Output of a DFT surrogate

ML-r2SCAN+U predicts that monoclinic Co₂₆Zr₇Na₂O₄₅ in P2₁/c has a highest magnetic moment on any atom of 2.73 Bohr magnetons.